Learned estimates of DFT results for materials that may not exist (not simulated directly).

When a P monovacancy (V<sub>P</sub>) in monoclinic Li<sub>5</sub>TiP<sub>3</sub> [C2/c] (at the defect's most favorable μ limit) is calculated with ML-r2SCAN with HSE06 band edges (remark: further charges may be stable), the formation energy in the 0 charge state with the Fermi level at the valence band maximum is 1.7 eV. We ran ML-r2SCAN with HSE06 band edges on an O-on-N antisite (O<sub>N</sub>) in monoclinic SrMgP<sub>3</sub>O<sub>2</sub>N<sub>5</sub> [P2<sub>1</sub>/c] (at the defect's most favorable μ limit) (remark: further charges may be stable) and found that its formation energy in the 0 charge state with the Fermi level at the valence band maximum is 2.3 eV. When C at the As position (C<sub>As</sub>) in hexagonal Ca<sub>3</sub>AlAs<sub>3</sub> [P6<sub>3</sub>/m] (at the defect's most favorable μ limit) is calculated with ML-r2SCAN with HSE06 band edges (remark: further charges may be stable), the formation energy in the 0 charge state with the Fermi level at the valence band maximum is 2.5 eV. We ran ML-r2SCAN with HSE06 band edges on C at the S position (C<sub>S</sub>) in tetragonal YSF [P4/nmm] (at the defect's most favorable μ limit) (remark: further charges may be stable) and found that its formation energy in the 0 charge state with the Fermi level at the valence band maximum is 3.5 eV. When a Sn-on-Mg antisite (Sn<sub>Mg</sub>) in tetragonal Mg<sub>2</sub>SnSiP<sub>4</sub> [I-4] (at the defect's most favorable μ limit) is calculated with ML-r2SCAN with HSE06 band edges (remark: further charges may be stable), the formation energy in the 0 charge state with the Fermi level at the valence band maximum is 1.6 eV. When In on B's site in Ca3BN3 [P4/mmm] (in the growth that favours it most) is calculated with ML-r2SCAN with HSE06 band edges (remark: further charges may be stable), the formation energy in the 0 charge state with the Fermi level at the valence band maximum is 2.1 eV. We ran ML-r2SCAN+rVV10 with HSE06 band edges on Cu vacancy in Cu2In2Te3S [C2] (in the growth that favours it most) (remark: further charges may be stable) and found that its formation energy in the 0 charge state with the Fermi level at the valence band maximum is 0.5 eV. When O at the As position (O<sub>As</sub>) in cubic InAl<sub>3</sub>As<sub>4</sub> [P-43m] (at the defect's most favorable μ limit) is calculated with ML-r2SCAN with HSE06 band edges (remark: further charges may be stable), the formation energy in the 0 charge state with the Fermi level at the valence band maximum is 3.1 eV. We ran ML-r2SCAN with HSE06 band edges on Cl on O's site in BaSr2AlO4F [I4/mcm] (in the growth that favours it most) (remark: further charges may be stable) and found that its formation energy in the 0 charge state with the Fermi level at the valence band maximum is 4.1 eV. When F at the Te position (F<sub>Te</sub>) in orthorhombic Cs<sub>2</sub>ScTe<sub>3</sub> [Cmcm] (at the defect's most favorable μ limit) is calculated with ML-r2SCAN+rVV10 with HSE06 band edges (remark: further charges may be stable), the formation energy in the 0 charge state with the Fermi level at the valence band maximum is 1.3 eV. We ran ML-r2SCAN+rVV10 with HSE06 band edges on As at the Se position (As<sub>Se</sub>) in monoclinic SrCd<sub>2</sub>Se<sub>3</sub> [Cc] (at the defect's most favorable μ limit) (remark: further charges may be stable) and found that its formation energy in the 0 charge state with the Fermi level at the valence band maximum is 1.4 eV. When a Nb-on-B antisite (Nb<sub>B</sub>) in monoclinic BNbO<sub>4</sub> [P2/c] (at the defect's most favorable μ limit) is calculated with ML-r2SCAN with HSE06 band edges (remark: further charges may be stable), the formation energy in the 0 charge state with the Fermi level at the valence band maximum is 2.1 eV.